Read every value below as a machine-learned estimate of what the stated method would give, not as a calculation or measurement. Some random noise has been added.

Method: estimated HSE06; property: pair stabilization energy (energy saved by combining two neutral defects into a neutral complex); structure: the V_In defect adjacent to substitutional Ag on the In site in In0.5Ga0.5As, with In and Ga in alternate (001) planes (the real alloy is mostly random); value: about 0.3 eV.
The estimated HSE06 prediction for the binding energy (neutral pair relative to its separate neutral parts, positive if bound) of bulk hexagonal BN with the As-on-N substitution sitting right next to an extra O atom between lattice sites is about 0.4 eV.
Q: What is the estimated HSE06 pairing energy (isolated neutral defects minus neutral pair, positive if bound) for one Pd atom in place of a host Ga atom and one S atom in an interstitial position in adjacent positions in the Ga2O3 lattice? A: 1.4 eV.
Estimated neutral complex binding energy for one O atom in an interstitial position with one Co atom in an interstitial position as its nearest neighbour in orthorhombic Si2N2O (estimated HSE06): 3.5 eV.
The neutral binding energy (referenced to the two isolated neutral defects, positive if pairing is favoured) that estimated HSE06 assigns to In0.5Ga0.5As, with In and Ga in alternate (001) planes (the real alloy is mostly random) containing one vanadium atom in an interstitial position and a single W interstitial as nearest neighbours is 1.5 eV.
In estimated HSE06, the pair binding energy associated with Sb substituting for S as a nearest neighbour of Hf on the W sublattice in monolayer WS2 (remark: all defects neutral) is about 0.7 eV.
For the nearest-neighbour pair of the Se vacancy and one Be atom in place of a host W atom in monolayer WSe2, the estimated HSE06 defect binding energy (pair and separate parts all uncharged, positive means bound) is about 1.7 eV.
Estimated HSE06 predicts the binding energy (cost of moving the two defects far apart, all species neutral) for a single Sn vacancy paired with the Ti_Sn substitutional defect at nearest-neighbour distance in SnO2 to be 0.0 eV.
We consider Ti at an interstitial site paired with Pt on the Ti sublattice at nearest-neighbour distance in TiO2 (P42/mnm), for which the estimated HSE06 defect binding energy (pair and separate parts all uncharged, positive means bound) is 2.5 eV.
